ML estimates for possibly hypothetical materials (not calculations)

ML-r2SCAN run on HfTa2Ga (space group No. 123) finished: plasma frequency = 4.64 eV